ML estimates for known or invented materials

Na₂CdHgTeSe₂ in I4/mmm
functional: ML-r2SCAN+rVV10
isotropic average of the lattice thermal conductivity tensor at room temperature without isotopic disorder (phonon Boltzmann equation, r2SCAN meta-GGA): 0.74 W/(m K)

RbFeSbO₃ in P2₁3, temperature: 300
functional: ML-r²SCAN
isotropic average of the lattice thermal conductivity tensor at room temperature without isotopic disorder (phonon Boltzmann equation, r2SCAN meta-GGA): 0.99 W/(m K)

YSc₂Ge₆SbTe₁₂ in C2/m
functional: ML-r2SCAN+rVV10
isotropic average of the lattice thermal conductivity tensor at room temperature without isotopic disorder (phonon Boltzmann equation, r2SCAN meta-GGA): 1.17 W/(m K)

BaAu₂O₂ in I4₁/amd, T = 300 K
functional: ML-r²SCAN
lattice thermal conductivity κ_l in the absence of isotopic disorder: 1.80 W/(m K)